Compound & Space group & Theory & Bulk modulus [GPa] \\
\hline
tetragonal RuNbO4 & P-421m, #113 & ML-r2SCAN meta-GGA & 255 \\